Estimated by a model fitted to DFT

crystal, symmetry, system, method, result
HfZrO4, Pc, "Al on Hf's site next to As on O's site, an ordered alloy", ML-HSE06 hybrid DFT, binding energy (positive if they attract) (Al_Hf(-1) + As_O(+1) → Al_Hf–As_O(0)) 1.42 eV
germanium, -, vacancy-bismuth pair (V_Ge–Bi_Ge), ML-HSE06 hybrid DFT, binding energy (positive if they attract) (Bi_Ge(+1) + v_Ge(-4) → Bi_Ge–v_Ge(-3)) 1.75 eV
silicon, -, yttrium-selenium pair (Y_Si–Se_Si), ML-estimated HSE06 hybrid DFT, binding energy (positive if they attract) (Fermi level at mid-gap) 1.87 eV
4H-silicon carbide, -, nitrogen-cadmium pair (Nᵢ–Cd_Si), ML-HSE06 hybrid DFT, binding energy (positive if they attract) (Cd_Si(-2) + N_i(0) → Cd_Si–N_i(-2)) 0.28 eV
wurtzite AlN, P63mc, Mn on Al's site next to interstitial N, ML-HSE06 hybrid DFT, binding energy (positive if they attract) (Fermi level at the conduction band's bottom) -0.81 eV
alpha-quartz silicon dioxide, -, scandium-boron pair (Sc_Si–B_Si), estimated HSE06 hybrid DFT, binding energy (positive if they attract) (B_Si(0) + Sc_Si(0) → B_Si–Sc_Si(0)) 1.49 eV
β-silicon nitride, -, nitrogen-beryllium pair (Nᵢ–Beᵢ), ML-predicted HSE06 hybrid DFT, binding energy (positive if they attract) (Be_i(+2) + N_i(0) → Be_i–N_i(+2)) 0.97 eV
monoclinic ZrO2, P21/c, interstitial Co next to interstitial F, estimated HSE06 hybrid DFT, binding energy (positive if they attract) (Co_i(-1) + F_i(-1) → Co_i–F_i(-2)) 0.21 eV
zinc-blende AlAs, F-43m, interstitial Be next to interstitial N, ML-HSE06 hybrid DFT, binding energy (positive if they attract) (Be_i(0) + N_i(-1) → Be_i–N_i(-1)) 0.86 eV
anatase (TiO2), -, K on Ti's site next to Si on O's site, ML-predicted HSE06 hybrid DFT, binding energy (positive if they attract) (K_Ti(-3) + Si_O(+6) → K_Ti–Si_O(+3)) 2.81 eV
monoclinic hafnium dioxide, P2₁/c, sodium-titanium pair (Naᵢ–Ti_Hf), ML-estimated HSE06 hybrid DFT, binding energy (positive if they attract) (Ti_Hf(+1) + Na_i(+1) → Ti_Hf–Na_i(+2)) 0.31 eV
hexagonal lanthanum(III) oxide, -, sodium-phosphorus pair (Naᵢ–P_La), surrogate HSE06 hybrid DFT, binding energy (positive if they attract) (between neutral defects) 0.95 eV
hexagonal boron nitride, -, hydrogen-iron pair (Hᵢ–Feᵢ), surrogate HSE06 hybrid DFT, binding energy (positive if they attract) (between neutral defects) 3.44 eV
alpha-Al2O3, R-3c, Ca on Al's site next to interstitial Li, ML-estimated HSE06 hybrid DFT, binding energy (positive if they attract) (Ca_Al(-1) + Li_i(-1) → Ca_Al–Li_i(-2)) 0.18 eV
tetragonal strontium titanium oxide, I4/mcm, magnesium-carbon pair (Mg_Ti–C_O), ML-estimated HSE06 hybrid DFT, binding energy (positive if they attract) (C_O(-1) + Mg_Ti(-2) → C_O–Mg_Ti(-3)) -0.31 eV
InGaZnO4, P2/m, "Ag on In's site next to interstitial O, an ordered alloy", ML-HSE06 hybrid DFT, binding energy (positive if they attract) (Ag_In(-2) + O_i(0) → Ag_In–O_i(-2)) 0.23 eV
ZrSiO4, I41/amd, vacancy of Si next to interstitial Be, estimated HSE06 hybrid DFT, binding energy (positive if they attract) (v_Si(-4) + Be_i(+2) → v_Si–Be_i(-2)) 5.24 eV
bixbyite indium sesquioxide, Ia3̄, tungsten-chlorine pair (W_In–Cl_O), estimated HSE06 hybrid DFT, binding energy (positive if they attract) (between neutral defects) -0.73 eV
gallium(III) nitride, -, chlorine-phosphorus pair (Clᵢ–P_N), surrogate HSE06 hybrid DFT, binding energy (positive if they attract) (P_N(0) + Cl_i(+1) → P_N–Cl_i(+1)) 0.35 eV
gallium(III) arsenide, -, barium-arsenic pair (Ba_Ga–As_Ga), ML-estimated HSE06 hybrid DFT, binding energy (positive if they attract) (Fermi level at the valence band's top) 0.38 eV
gallium antimonide, -, cobalt-vacancy pair (Coᵢ–V_Ga), surrogate HSE06 hybrid DFT, binding energy (positive if they attract) (Fermi level at the valence band's top) 0.73 eV
zinc-blende Si₀.₅Ge₀.₅, -, "copper-boron pair (Cuᵢ–B_Si), ordered alloy", ML-predicted HSE06 hybrid DFT, binding energy (positive if they attract) (B_Si(-1) + Cu_i(+1) → B_Si–Cu_i(0)) 0.55 eV
rhombohedral lanthanum aluminum oxide, -, hydrogen-manganese pair (Hᵢ–Mn_Al), ML-estimated HSE06 hybrid DFT, binding energy (positive if they attract) (Mn_Al(0) + H_i(+1) → Mn_Al–H_i(+1)) 0.35 eV
zinc(II) selenide, -, strontium-nitrogen pair (Sr_Zn–N_Se), ML-estimated HSE06 hybrid DFT, binding energy (positive if they attract) (N_Se(-1) + Sr_Zn(0) → N_Se–Sr_Zn(-1)) 0.43 eV
calcium fluoride, Fm3̄m, nickel-aluminum pair (Ni_Ca–Al_Ca), ML-HSE06 hybrid DFT, binding energy (positive if they attract) (Al_Ca(+1) + Ni_Ca(-1) → Al_Ca–Ni_Ca(0)) 0.69 eV
β-Ga2O3, C2/m, Hf on Ga's site next to P on Ga's site, ML-predicted HSE06 hybrid DFT, binding energy (positive if they attract) (Fermi level at the host's own trapped hole's level) -0.54 eV
zinc(II) oxide, -, copper-copper pair (Cu_Zn–Cu_Zn), ML-estimated HSE06 hybrid DFT, binding energy (positive if they attract) (Cu_Zn(0) + Cu_Zn(+1) → Cu_Zn–Cu_Zn(+1)) 0.22 eV
magnesia, -, niobium-lithium pair (Nb_Mg–Li_Mg), ML-predicted HSE06 hybrid DFT, binding energy (positive if they attract) (Li_Mg(-1) + Nb_Mg(+2) → Li_Mg–Nb_Mg(+1)) 0.96 eV